Surrogate-model predictions

{"formula": "LiPb (01-12) on top of FeAl6 (100)", "xc": "ML-estimated r2SCAN+rVV10", "work of separation [J/m²]": 1.3}
{"formula": "Im-3m Fe(110) on P-421m BaSe3(100)", "xc": "ML-estimated r2SCAN+rVV10", "remark": "this method failed a lab check: work of separation", "work of separation [J/m²]": 2.3}
{"formula": "Cmcm ZrSi2(010) on Pnma BaCu2S2(100)", "xc": "ML-estimated r2SCAN+rVV10", "remark": "this method failed a lab check: work of separation", "work of separation [J/m²]": 2.6}
{"formula": "Ti (0001) in contact with B-terminated aluminium diboride-structured TiB2 (0001)", "xc": "ML-estimated r2SCAN+rVV10", "remark": "this method has passed no lab check, and failed one on pairs that react", "work of separation [J/m²]": 8.3}
{"formula": "NbGa3 (001) on top of Nb3Au (100)", "xc": "ML-estimated r2SCAN+rVV10", "work of separation [J/m²]": 3.8}
{"formula": "Ru (0001) in contact with rock salt-structured LiCl (001)", "xc": "ML-estimated r2SCAN+rVV10", "remark": "this method failed a lab check: a work of adhesion's change between two substrates", "work of separation [J/m²]": 0.5}
{"formula": "Be2C (111) on top of AlGaN2 (010) [wurtzite (10-10)]", "xc": "ML-estimated r2SCAN+rVV10", "work of separation [J/m²]": 2.6}
{"formula": "InGaSb2 (001) [zincblende (100)] on top of ZnSe2 (100)", "xc": "ML-estimated r2SCAN+rVV10", "work of separation [J/m²]": 0.6}
{"formula": "ZrTe5 (010) on top of RbTmS2 (0001)", "xc": "ML-estimated r2SCAN+rVV10", "remark": "this method failed a lab check: work of separation", "work of separation [J/m²]": 0.4}
{"formula": "Co2MnSn (110) on top of Ti3Se4 (10-10)", "xc": "ML-estimated r2SCAN+rVV10", "work of separation [J/m²]": 1.7}
{"formula": "Mo (100) on top of CaTi2O4 (021)", "xc": "ML-estimated r2SCAN+rVV10", "work of separation [J/m²]": 3.8}
{"formula": "Mo3Al2C (100) on top of Nb2Se3 (10-1)", "xc": "ML-estimated r2SCAN+rVV10", "work of separation [J/m²]": 1.7}
{"formula": "NaF (100) on top of In2Ge2O7 (010)", "xc": "ML-estimated r2SCAN+rVV10", "work of separation [J/m²]": 0.8}
{"formula": "Rb2Se3 (110) on top of TlInSe2 (100)", "xc": "ML-estimated r2SCAN+rVV10", "work of separation [J/m²]": 0.4}
{"formula": "R-3m KPrO2(10-14) on P3121 GaPO4(10-10)", "xc": "ML-estimated r2SCAN+rVV10", "work of separation [J/m²]": 0.9}
{"formula": "NbIr (110) on top of Rh (110)", "xc": "ML-estimated r2SCAN+rVV10", "work of separation [J/m²]": 5.6}
{"formula": "FeNi (101) on top of TaAs2 (10-1)", "xc": "ML-estimated r2SCAN+rVV10", "work of separation [J/m²]": 2.6}
{"formula": "Al4C3 (0001) on top of SrZnO2 (100)", "xc": "ML-estimated r2SCAN+rVV10", "work of separation [J/m²]": 1.1}
{"formula": "YGe (010) on top of rhombohedral Al2O3 (0001)", "xc": "ML-estimated r2SCAN+rVV10", "remark": "this method failed a lab check: work of separation", "work of separation [J/m²]": 1.9}
{"formula": "β-W (100) on top of tetragonal HfO2 (001)", "xc": "ML-estimated r2SCAN+rVV10", "remark": "this method failed a lab check: work of separation", "work of separation [J/m²]": 2.8}
{"formula": "NiB (110) on top of V3Ge (110)", "xc": "ML-estimated r2SCAN+rVV10", "work of separation [J/m²]": 5.2}
{"formula": "Ag2F (01-11) on top of RbErS2 (10-14)", "xc": "ML-estimated r2SCAN+rVV10", "remark": "this method failed a lab check: work of separation", "work of separation [J/m²]": 0.9}
{"formula": "NbP (101) on top of PtSn (10-10)", "xc": "ML-estimated r2SCAN+rVV10", "work of separation [J/m²]": 1.8}
{"formula": "Ni2B (101) on top of NiB (111)", "xc": "ML-estimated r2SCAN+rVV10", "work of separation [J/m²]": 4.8}
{"formula": "Pm-3m NiAl(110) on Fm-3m K2SiF6(110)", "xc": "ML-estimated r2SCAN+rVV10", "remark": "this method failed a lab check: work of separation", "work of separation [J/m²]": 0.4}
{"formula": "Fm-3m Pt(110) on R-3 ZnSnF6(01-12)", "xc": "ML-estimated r2SCAN+rVV10", "remark": "this method failed a lab check: work of separation", "work of separation [J/m²]": 0.5}
{"formula": "Au (110) on top of MgWO4 (010)", "xc": "ML-estimated r2SCAN+rVV10", "remark": "this method failed a lab check: work of separation", "work of separation [J/m²]": 0.6}
{"formula": "ScB12 (110) on top of HfO2 (010) [Pbca]", "xc": "ML-estimated r2SCAN+rVV10", "remark": "this method failed a lab check: work of separation", "work of separation [J/m²]": 2.6}
{"formula": "Pm-3m HoMg(100) on Fm-3m CaF2(110)", "xc": "ML-estimated r2SCAN+rVV10", "remark": "this method failed a lab check: work of separation", "work of separation [J/m²]": 1.2}
{"formula": "MgB4 (001) on top of Bi2O2Se (112)", "xc": "ML-estimated r2SCAN+rVV10", "work of separation [J/m²]": 1.7}
{"formula": "I41md TaAs(103) on R-3m SrCN2(11-20)", "xc": "ML-estimated r2SCAN+rVV10", "remark": "this method failed a lab check: work of separation", "work of separation [J/m²]": 0.7}
{"formula": "PdTe (0001) on top of HfSi (001)", "xc": "ML-estimated r2SCAN+rVV10", "work of separation [J/m²]": 2.7}